Machine-learning estimates for possibly hypothetical materials:

We ran an ML model of a learned potential on 59.8SiO2–14.9Al2O3–25.3SrO glass (mol%) and found that its density is 2.91 g/cm³.

When the (10-12) surface plane of Mg2Co3Si (P6_3/mmc) is calculated with an ML model of the study of adsorption in HSE06 (starting from r2SCAN's structures), the adsorption energy of N by HSE06 is -0.76 eV.